Estimates from a network trained on simulations for known or invented materials:

[ML-DFT (PBEsol)] CrTi2S4 (space group C2/m): phonon-limited resistivity at 300 K = 108 μΩ cm
[ML-r2SCAN+rVV10] amorphous Si67Al24La9 oxynitride with 53% N (remark: a learned potential made the glass): density = 3.3 g/cm³
[ML-DFT (r2SCAN)] amorphous Ge₁₁Se₆₉S₂₀ (remark: a learned potential made the glass): static dielectric constant = 7.0
[ML-r2SCAN+rVV10] monolayer MoSSe (S side down) on In(101): unrelaxed work of separation = 0.5 J/m²
[ML-r2SCAN+U] K4Ni3F10 (space group Cmce): hole mass = 26 m_e
[ML-DFT (r2SCAN)] CsLuO2 (space group C2/m): predicted band gap = 3.3 eV
[ML-DFT (r2SCAN)] Ir₂Cu₃In (1 1 1) (space group Ia-3, #206): surface energy = 1.6 J/m²
[ML-r2SCAN, quasi-harmonic to first order] K₂PdSiTe₄ (space group I4/mcm, #140): mean linear thermal expansion at 300 K by r2SCAN = 26 10⁻⁶/K
[ML-DFT (r2SCAN)] amorphous 69.3MgO–30.7Al₂O₃ (mol%) (remark: a learned potential made the glass): static dielectric constant = 9
[ML-DFT (r2SCAN)] Sr4Ru2Al3 (space group C2/m): predicted band gap = 0.0 eV
[ML-r2SCAN+rVV10 with HSE06 band edges] Os (0001)/wurtzite-structured AlN (10−10) stack: electron barrier = 3.3 eV
[ML-r2SCAN+rVV10] amorphous Al44Ba30B19Si7 oxide (remark: a learned potential made the glass): formation energy = -3.1 eV/atom
[ML-DFT (r2SCAN)] LiHf₂O₃ (space group P6₃/mcm, #193), neutral O monovacancy (VO), O-rich: formation energy = 6.1 eV
[ML-r2SCAN+rVV10] R-3 CaMgC₂O₆ (10-14) on top of Fm-3m CeO₂ (111) (remark: this method failed a lab check): work of separation = 0.9 J/m²
[ML-DFT (LDA)] ScHfSn (space group P4/nmm, #129): shear modulus = 38 GPa
[ML-DFT (r2SCAN)] MgGeN₂ (space group I-42d, #122): electron effective mass = 0.27 electron masses